Estimated by a model fitted to DFT

According to estimated HSE06, the Pt–Sc complex (Pt_Si–Sc_Si) in Si (remark: shallow levels aren't counted) has an E(0/-1) - E_VBM of 0.71 eV.
At the ML-predicted HSE06 level, the Al–O complex (Al_Ga–O_P) in GaP shows a binding energy of the complex for (Al_Ga–O_P)⁺¹ from Al_Ga⁰ + O_P⁺¹ (positive if bound) of 0.41 eV.
At the ML-estimated HSE06 level, Nᵢ diffusion in ZrO₂ in P2₁/c, #14 (monoclinic, q = +5) shows a migration barrier of 1.62 eV.
At the estimated HSE06 level, B on C's site next to Bi on C's site in C in Fd-3m shows a binding energy of the complex for (B_C–Bi_C)⁰ from B_C⁻¹ + Bi_C⁺¹ (positive if bound) of 1.38 eV.
According to estimated r²SCAN, Hᵢ diffusion in WSe₂ in P6₃/mmc, #194 (bulk 2H, q = -1) has a migration barrier of 0.69 eV.
According to ML-HSE06, the Ca–C complex (Ca_Hf–Cᵢ) in monoclinic HfO₂ in P2₁/c, #14 (remark: shallow levels aren't counted) has an E(-2/-3) - E_VBM of 4.19 eV.
At the ML-estimated HSE06 level, Ti on B's site next to interstitial Ni in h-BN in P63/mmc (remark: shallow levels aren't counted) shows an E(0/-1) - E_VBM of 4.32 eV.
According to ML-predicted HSE06, the O–Ti complex (O_Si–Ti_Si) in zinc-blende SiC (remark: shallow levels aren't counted) has an E(+1/0) - E_VBM of 1.12 eV.
According to estimated HSE06, the Si–Sr complex (Si_Ge–Sr_Ge) in alpha-quartz GeO₂ in P3₁21, #152 has a binding energy of the complex for neutral pair from neutral constituents (positive if bound) of 0.65 eV.
According to surrogate HSE06, the Li–P complex (Li_In–P_In) in InP has a binding energy of the complex for (Li_In–P_In)⁰ from Li_In⁻² + P_In⁺² (positive if bound) of 1.25 eV.
At the ML-estimated HSE06 level, La on O's site next to interstitial Li in hexagonal La2O3 in P-3m1 shows a binding energy of the complex for (La_O–Liᵢ)⁺⁶ from La_O⁺⁵ + Liᵢ⁺¹ (positive if bound) of -0.31 eV.
At the ML-HSE06 level, the Be–vacancy complex (Be_Si–Vac_Si) in zinc-blende SiGe (alloy in an ordered configuration) shows a binding energy of the complex for (Be_Si–Vac_Si)⁰ from Be_Si⁻² + Vac_Si⁺¹ + h⁺ (positive if bound) of 0.9 eV.
At the surrogate HSE06 level, the In–Si complex (In_Ge–Si_Ge) in Ge shows a binding energy of the complex for (In_Ge–Si_Ge)⁻¹ from In_Ge⁻¹ + Si_Ge⁰ (positive if bound) of 0 eV.
According to estimated HSE06, Ti on In's site next to W on In's site in bixbyite In2O3 in Ia-3 has a binding energy of the complex for Fermi level at the host's own trapped hole's level (positive if bound) of -0.75 eV.
At the surrogate HSE06 level, P migration by the interstitial mechanism in Y2O3 in Ia-3 (bixbyite, charge +5) shows a migration barrier of 2.8 eV.
According to ML-estimated HSE06, the P–Cu complex (P_La–Cuᵢ) in rhombohedral perovskite LaAlO₃ has a binding energy of the complex for (P_La–Cuᵢ)⁺³ from P_La⁺² + Cuᵢ⁺¹ (positive if bound) of 1.01 eV.